Estimates, from a fitted model

# ML-estimated E_g [electron volts]
Cu<sub>1.536</sub>N<sub>0.12</sub>S<sub>0.384</sub>O<sub>0.96</sub> is 1.65
Ga<sub>0.93</sub>In<sub>0.07</sub>P is 2.24
NaCd<sub>9</sub>P<sub>7</sub>O<sub>26</sub> is 4.91
K<sub>0.08</sub>Na<sub>1.92</sub>O is 3.40
CsBaAsSe<sub>4</sub> is 2.01
CaCr<sub>2</sub>Br<sub>8</sub> is 1.97
CuSe6Cl2 is 1.51
NaCu<sub>3</sub>Fe<sub>4</sub>O<sub>12</sub> is 0.25
Zr<sub>0.89</sub>Ti<sub>0.11</sub>S<sub>3</sub> is 1.80
SnH<sub>5</sub>CI<sub>2.5</sub>Cl<sub>0.5</sub>N<sub>2</sub> is 1.80
TeBr<sub>0.2</sub>Cl<sub>3.8</sub> is 3.07
Cs4La2Se5 is 2.91
Ta<sub>0.5</sub>Hf<sub>0.41</sub>N<sub>0.5</sub>O<sub>1.59</sub> is 2.32
Ta0.5Hf0.32N0.5O1.68 is 2.74
CuC<sub>1.96</sub>Si<sub>0.04</sub>S<sub>2</sub>O<sub>6</sub>F<sub>6</sub> is 3.37
LiBH<sub>9</sub>ClF<sub>2</sub> is 7.89
Na<sub>0.4</sub>Li<sub>0.6</sub>CaN is 2.08
EuH<sub>5</sub>N<sub>2</sub>SnCl<sub>3</sub> is 2.71
VCo2HO5 is 2.24
Cu<sub>0.99</sub>Pd<sub>0.01</sub>Cl<sub>2</sub> is 2.27
ScNi<sub>0.9</sub>Pd<sub>0.1</sub>Sb is 0.24
Cs<sub>3</sub>AgTeS<sub>9</sub> is 2.23
PbCo<sub>2</sub>V<sub>2</sub>O<sub>7.8</sub>S<sub>0.2</sub> is 1.95
RbSnSb is 0.50
K<sub>5</sub>Li<sub>6</sub>(AlO<sub>2</sub>)<sub>11</sub> [C2] is 6.81
Ba<sub>4</sub>Ga<sub>3.84</sub>Y<sub>0.16</sub>SnSe<sub>12</sub> is 2.14
HgBiSCl3 is 2.98
CsMg0.98Tm0.02Cl0.97Br2.03 is 6.99
La6Ni2Se3S8 is 1.11
BaCdF<sub>4</sub> is 6.92
CsSb<sub>0.04</sub>As<sub>0.96</sub>Se<sub>6</sub> is 1.73
ZrTe0.06Se1.94 is 1.00